# Values estimated by a neural network for materials that may not exist (not first-principles results)

According to ML-r²SCAN, LuCo₂GePRu₂ (space group Cmmm, no. 65) has a J_s of 0.014 T.